CuAl2Sn2P5 in No. 5
functional: ML-r²SCAN+rVV10 and r²SCAN
hole polaron effective mass: 0.42 m_e

AgBi2InS5 in No. 36
functional: ML-r²SCAN+rVV10 and r²SCAN
hole polaron effective mass: 1.34 m_e

Ba2ZrO4 in No. 139
functional: ML-r2SCAN
hole polaron effective mass: 6.4 m_e

Ga4SeO6 in No. 167
functional: ML-r²SCAN+U
hole polaron effective mass: 8.9 m_e

Ca2CdBiSb in Cmc21
functional: ML-r²SCAN+rVV10 and r²SCAN
hole polaron effective mass: 0.198 m_e

CdZnSPo in I212121
functional: ML-r²SCAN+rVV10 and r²SCAN
hole polaron effective mass: 0.43 m_e

CaCr2S4 in No. 53
functional: ML-r²SCAN+rVV10 and r²SCAN
hole polaron effective mass: 2.30 m_e

MgTi2O2(PO4)2 in No. 14
functional: ML-r2SCAN
hole polaron effective mass: 14.4 m_e